Surrogate-model predictions

surrogate HSE06 run on 4H-SiC [P63mc], complex of a Sn_Si substitution and zirconium at a carbon site finished: association energy for Sn_Si(0) + Zr_C(+3) → Sn_Si–Zr_C(+3) = 0.34 eV
estimated HSE06 run on monoclinic HfO2 [P21/c], nearest-neighbour pair of Si at a site normally held by Hf and a single Na interstitial (remark: shallow levels aren't counted) finished: thermodynamic charge transition level (+1/0) from the valence band = 4.51 eV
ML-HSE06 run on α-Al2O3, substitutional Fe on the Al sublattice paired with Re substituting for Al finished: binding energy (positive if they attract) (Fe_Al(-1) + Re_Al(-2) → Fe_Al–Re_Al(-3)) = 0.2 eV